Estimates for ideal, clean interfaces

1. film of rhombohedral SrSn2As2 (0001) on tetragonal CuAu (001): estimated r2SCAN+rVV10 work per unit area to separate the interface into two free surfaces 1.5 J/m²